{"compound": "amorphous Zn82In13Sn5 oxide", "method": "ML-r²SCAN+rVV10", "remark": "a learned potential made the glass", "mass per unit volume [g/cm³]": 5.87}